Predictions of a model fitted to DFT for real and hypothetical materials (not calculations).

When the InP/In0.5Ga0.5As0.9375P0.0625 interface, (110) orientation, at the in-plane lattice constant of InP is calculated with ML-HSE06 + spin-orbit coupling (remark: this method failed a lab check), the conduction band offset Ec(second layer) − Ec(first layer) is -0.28 eV.

When the MgTe0.6875S0.3125/In0.125Al0.875As0.375Sb0.625 interface, (110) orientation, at the in-plane lattice constant of GaAs is calculated with ML-HSE06 + spin-orbit coupling (remark: this method failed a lab check), the conduction band offset Ec(second layer) − Ec(first layer) is -0.08 eV.

We ran ML-HSE06 + spin-orbit coupling on In0.4375Ga0.5625Sb/Hg0.5Cd0.5Se on GaSb(001) (remark: this method failed a lab check) and found that its conduction band offset Ec(second layer) − Ec(first layer) is -0.90 eV.

We ran ML-HSE06 + spin-orbit coupling on the InP0.5625As0.4375/GaSb0.5As0.5 interface, (001) orientation, at the in-plane lattice constant of InP (remark: this method failed a lab check) and found that its conduction band offset Ec(second layer) − Ec(first layer) is 0.36 eV.

We ran ML-HSE06 + spin-orbit coupling on In0.75Al0.25As/AlAs0.3125P0.625Sb0.0625 on InP(001) (remark: this method failed a lab check) and found that its conduction band offset Ec(second layer) − Ec(first layer) is 0.18 eV.

When the InP0.75As0.25/In0.1875Ga0.8125As0.0625Sb0.9375 interface, (001) orientation, at the in-plane lattice constant of InAs0.125P0.875 is calculated with ML-HSE06 + spin-orbit coupling (remark: this method failed a lab check), the conduction band offset Ec(second layer) − Ec(first layer) is 0.51 eV.

When In0.9375Ga0.0625P/In0.5Al0.375Ga0.125As on InP(110) is calculated with ML-HSE06 + spin-orbit coupling (remark: this method failed a lab check), the conduction band offset Ec(second layer) − Ec(first layer) is 0.09 eV.

We ran ML-HSE06 + spin-orbit coupling on GaAs0.9375P0.0625/ZnSe0.875Te0.125 on Ge(001) (remark: this method failed a lab check) and found that its conduction band offset Ec(second layer) − Ec(first layer) is 0.12 eV.

We ran ML-HSE06 + spin-orbit coupling on the Sn0.03125Ge0.96875/ZnTe0.125S0.875 interface, (001) orientation, at the in-plane lattice constant of Si0.75Ge0.25 (remark: this method failed a lab check) and found that its conduction band offset Ec(second layer) − Ec(first layer) is 0.10 eV.

When the CdS/Cd0.25Zn0.75Te interface, (110) orientation, at the in-plane lattice constant of InP is calculated with ML-HSE06 + spin-orbit coupling (remark: this method failed a lab check), the conduction band offset Ec(second layer) − Ec(first layer) is 1.14 eV.

We ran ML-HSE06 + spin-orbit coupling on the Si/Al0.6875In0.3125P interface, (110) orientation, at the in-plane lattice constant of Ge (remark: this method failed a lab check) and found that its conduction band offset Ec(second layer) − Ec(first layer) is 0.41 eV.

We ran ML-HSE06 + spin-orbit coupling on Hg0.4375Cd0.5625S/InAs on In0.5Al0.5As(001) (remark: this method failed a lab check) and found that its conduction band offset Ec(second layer) − Ec(first layer) is 0.16 eV.